ML-r²SCAN+rVV10 with HSE06 band edges predicts that monolayer WSSe (Se side down) on Rh(111) (remark: this method failed a lab check) has an n-type SBH of 1.14 eV.
ML-r²SCAN+rVV10 with HSE06 band edges gives PdS₂ monolayer supported on ZrSiS (remark: this method failed a lab check) an n-type SBH of 0.83 eV.
ML-r²SCAN+rVV10 with HSE06 band edges gives PtTe₂ monolayer supported on ZrTe₂ (remark: this method failed a lab check) an n-type SBH of 0.88 eV.
ML-r²SCAN+rVV10 with HSE06 band edges gives monolayer Bi2Se3 on VTe2 (remark: this method failed a lab check) an n-type SBH of -0.43 eV.
ML-r²SCAN+rVV10 with HSE06 band edges predicts that Bi₂Se₃ monolayer supported on PdTe₂ (remark: this method failed a lab check) has an n-type SBH of -0.56 eV.
ML-r²SCAN+rVV10 with HSE06 band edges predicts that monolayer phosphorene on Ti3C2Cl2 (remark: this method failed a lab check) has an n-type SBH of 0.72 eV.
ML-r²SCAN+rVV10 with HSE06 band edges gives monolayer WSi2N4 on Ti3C2Cl2 (remark: this method failed a lab check) an n-type SBH of 1.90 eV.
ML-r²SCAN+rVV10 with HSE06 band edges predicts that TiS₃ monolayer supported on Al(110) (remark: this method failed a lab check) has an n-type SBH of 0.12 eV.
ML-r²SCAN+rVV10 with HSE06 band edges predicts that monolayer α-In2Se3 (tetrahedral In down) on NiSi2(110) (remark: this method failed a lab check) has an n-type SBH of 0.57 eV.
ML-r²SCAN+rVV10 with HSE06 band edges gives phosphorene monolayer supported on TaN(100) (remark: this method failed a lab check) an n-type SBH of 0.36 eV.
ML-r²SCAN+rVV10 with HSE06 band edges gives PdSe₂ monolayer supported on Al(110) (remark: this method failed a lab check) an n-type SBH of 0.87 eV.
ML-r²SCAN+rVV10 with HSE06 band edges predicts that MoSi₂N₄ monolayer supported on NbS₂ (remark: this method failed a lab check) has an n-type SBH of 2.00 eV.
ML-r²SCAN+rVV10 with HSE06 band edges predicts that WSi₂N₄ monolayer supported on Td-WTe₂ (remark: this method failed a lab check) has an n-type SBH of 1.58 eV.
ML-r²SCAN+rVV10 with HSE06 band edges predicts that monolayer ZrSe2 on Nb(110) (remark: this method failed a lab check) has an n-type SBH of 0.35 eV.
ML-r²SCAN+rVV10 with HSE06 band edges predicts that BiOBr monolayer supported on Pb(100) (remark: this method failed a lab check) has an n-type SBH of -0.40 eV.
ML-r²SCAN+rVV10 with HSE06 band edges predicts that BiOBr monolayer supported on HfSiS (remark: this method failed a lab check) has an n-type SBH of -0.07 eV.
ML-r²SCAN+rVV10 with HSE06 band edges predicts that monolayer HfSe2 on Ni(111) (remark: this method failed a lab check) has an n-type SBH of 0.23 eV.
ML-r²SCAN+rVV10 with HSE06 band edges gives SnSe₂ monolayer supported on CoSi₂(111) (remark: this method failed a lab check) an n-type SBH of -0.02 eV.
ML-r²SCAN+rVV10 with HSE06 band edges predicts that PtTe₂ monolayer supported on In(101) (remark: this method failed a lab check) has an n-type SBH of 0.60 eV.
ML-r²SCAN+rVV10 with HSE06 band edges predicts that HfSe₂ monolayer supported on Cu(110) (remark: this method failed a lab check) has an n-type SBH of 0.18 eV.
ML-r²SCAN+rVV10 with HSE06 band edges gives ZrS₂ monolayer supported on Zr(101̄0) (remark: this method failed a lab check) an n-type SBH of 0.61 eV.
ML-r²SCAN+rVV10 with HSE06 band edges predicts that monolayer ZrSe2 on WSi2(110) (remark: this method failed a lab check) has an n-type SBH of 0.30 eV.
ML-r²SCAN+rVV10 with HSE06 band edges predicts that PtS₂ monolayer supported on Fe(100) (remark: this method failed a lab check) has an n-type SBH of 1.48 eV.
ML-r²SCAN+rVV10 with HSE06 band edges gives ZrNCl monolayer supported on IrTe₂ (remark: this method failed a lab check) an n-type SBH of 0.45 eV.
ML-r²SCAN+rVV10 with HSE06 band edges gives BiOBr monolayer supported on Fe(100) (remark: this method failed a lab check) an n-type SBH of -0.70 eV.
ML-r²SCAN+rVV10 with HSE06 band edges gives MoSe₂ monolayer supported on AuAl₂(111) (remark: this method failed a lab check) an n-type SBH of 0.64 eV.
ML-r²SCAN+rVV10 with HSE06 band edges gives PdSe₂ monolayer supported on Ti₃C₂Cl₂ (remark: this method failed a lab check) an n-type SBH of 0.92 eV.
ML-r²SCAN+rVV10 with HSE06 band edges gives BiOBr monolayer supported on NbC(100) (remark: this method failed a lab check) an n-type SBH of -0.55 eV.
ML-r²SCAN+rVV10 with HSE06 band edges gives MoS₂ monolayer supported on Pt(100) (remark: this method failed a lab check) an n-type SBH of 0.91 eV.
ML-r²SCAN+rVV10 with HSE06 band edges predicts that BiOI monolayer supported on Rh(110) (remark: this method failed a lab check) has an n-type SBH of -0.43 eV.
ML-r²SCAN+rVV10 with HSE06 band edges predicts that PdSe₂ monolayer supported on CoSi₂(110) (remark: this method failed a lab check) has an n-type SBH of 1.08 eV.
ML-r²SCAN+rVV10 with HSE06 band edges gives WSe₂ monolayer supported on TaC(100) (remark: this method failed a lab check) an n-type SBH of 0.33 eV.